At the ML-HSE06 + spin-orbit coupling level, the junction between In0.1875Al0.8125As0.8125Sb0.1875 and InAlAs (31.25% In), pseudomorphic on In0.625Al0.375As(001) shows an estimated first layer's gap of 1.6 eV.
At the ML-HSE06 + spin-orbit coupling level, the junction between ZnSeTe (43.75% Te) and InGaAs (81.25% In), pseudomorphic on Zn0.375Cd0.625Se(001) shows an estimated first layer's gap of 1.9 eV.